Machine-learning estimates, not calculations

wurtzite AlN, Fe_Al substitutional defect in the first coordination shell of one Ni atom in an interstitial position
functional: ML-estimated HSE06
binding energy (positive if they attract) (Fe_Al(0) + Ni_i(+1) → Fe_Al–Ni_i(+1)): 0.53 eV

cubic In2O3, Na atom at an interstitial site next to an extra, interstitial Na atom
functional: surrogate HSE06
pair binding energy for a Fermi level at mid-gap: -0.23 eV